# Machine-learning estimates for real and hypothetical materials (not calculations)

orthorhombic Ho2 V7 (#55) | ML-r2SCAN | highest plasma frequency 2.0 eV
hexagonal Fe6 Ge2 Mn1 (#189) | ML-r2SCAN | highest plasma frequency 4.3 eV
orthorhombic Co2 Pt1 (#71) | ML-r2SCAN | highest plasma frequency 6.9 eV
tetragonal Cu6 Fe1 Se8 Sn1 (#111) | ML-r2SCAN | highest plasma frequency 2.1 eV
triclinic Cu2 Hg1 Ru1 Se4 (#1) | ML-r2SCAN+rVV10 | highest plasma frequency 1.2 eV
YMo6Sb8 (R-3) | ML-r2SCAN | highest plasma frequency 1.8 eV
monoclinic Ge1 Pd4 Se5 (#12) | ML-r2SCAN | highest plasma frequency 3.1 eV
orthorhombic Pd2 Zr1 (#62) | ML-r2SCAN | highest plasma frequency 3.0 eV
hexagonal Co1 La1 Y1 (#176) | ML-r2SCAN | highest plasma frequency 2.6 eV
tetragonal Ir1 Mo5 Ni6 (#123) | ML-r2SCAN | highest plasma frequency 5.7 eV
orthorhombic Pd4 Rh1 Y1 (#65) | ML-r2SCAN | highest plasma frequency 5.6 eV
tetragonal Ga1 La1 Ti2 (#99) | ML-r2SCAN | highest plasma frequency 3.2 eV
orthorhombic Co1 Cu2 Zr2 (#71) | ML-r2SCAN | highest plasma frequency 3.9 eV
tetragonal Co1 Ni3 Ti8 (#123) | ML-r2SCAN | highest plasma frequency 4.2 eV
monoclinic Ba2 Si1 Ti1 (#11) | ML-r2SCAN | highest plasma frequency 1.6 eV
tetragonal Mg1 Pt4 Sr2 Zn3 (#115) | ML-r2SCAN | highest plasma frequency 4.2 eV
tetragonal Fe4 Hf5 Zn1 (#123) | ML-r2SCAN | highest plasma frequency 3.2 eV
rhombohedral Hf4 P8 U3 (#166) | ML-r2SCAN | highest plasma frequency 2.9 eV
orthorhombic Au3 Cu1 Pt3 Sn13 Sr5 (#59) | ML-r2SCAN | highest plasma frequency 4.2 eV
orthorhombic Ba3 P3 Ti1 (#64) | ML-r2SCAN+rVV10 | highest plasma frequency 1.7 eV
rhombohedral Pd4 Ru1 Sn2 Sr1 (#166) | ML-r2SCAN | highest plasma frequency 4.6 eV
orthorhombic Co1 Sc2 (#62) | ML-r2SCAN | highest plasma frequency 2.5 eV
Ca2Mg2Zn3Ge (Pmm2) | ML-r2SCAN | highest plasma frequency 5.4 eV
tetragonal Ge1 Pt4 (#129) | ML-r2SCAN | highest plasma frequency 5.7 eV